Within ML-r2SCAN+rVV10, the (100) surface of Ba6Sn2O [P21/c] is found to have an E_vac − EF of 2.12 eV. Within ML-r2SCAN meta-GGA, the (121) surface of Ta5Nb6Pt [Immm, no. 71] is found to have an E_vac − EF of 4.50 eV. Within ML-r2SCAN meta-GGA, the (10-1) surface of Zr3Sc6Ti3O10 [Pm] is found to have an E_vac − EF of 2.90 eV. Within ML-r2SCAN+rVV10, the (110) surface of ZnCrTe2 [I-42d] is found to have an E_vac − EF of 4.95 eV. Within ML-r2SCAN meta-GGA, the (0001) surface of Hf3TiN2 [P-3m1, no. 164] is found to have an E_vac − EF of 4.59 eV. Within ML-r2SCAN meta-GGA, the (001) surface of Pt5Si4Pd [P4/mmm, no. 123] is found to have an E_vac − EF of 4.60 eV. The (111) surface of LuAl2Si [Pnma, no. 62] was studied in ML-r2SCAN meta-GGA, where its E_vac − EF equals 4.03 eV. The (101) surface of Sc2PdZr [P4/mmm, no. 123] was studied in ML-r2SCAN meta-GGA, where its E_vac − EF equals 3.38 eV. Within ML-GGA-PBEsol, the (100) surface of LaAg2SnGe [I4mm] is found to have an E_vac − EF of 4.04 eV. Within ML-r2SCAN meta-GGA, the (100) surface of Zr4Pt2C [Fd-3m, no. 227] is found to have an E_vac − EF of 3.60 eV. The (01-15) surface of MnCo2Al4 [R-3m, no. 166] was studied in ML-r2SCAN meta-GGA, where its E_vac − EF equals 4.53 eV. The (111) surface of TaMoSi [Pnma] was studied in ML-r2SCAN meta-GGA, where its E_vac − EF equals 4.32 eV. Within ML-r2SCAN meta-GGA, the (110) surface of Ba2AlGe2 [C2/m] is found to have an E_vac − EF of 2.28 eV. Within ML-r2SCAN meta-GGA, the (01-15) surface of ZrHf2Bi2 [R-3m] is found to have an E_vac − EF of 3.93 eV. The (210) surface of Sr4TaNb3Sn2C10 [Pm-3m, no. 221] was studied in ML-r2SCAN meta-GGA, where its E_vac − EF equals 3.06 eV. The (10-10) surface of AlHf4N5 [P3m1, no. 156] was studied in ML-r2SCAN meta-GGA, where its E_vac − EF equals 3.07 eV.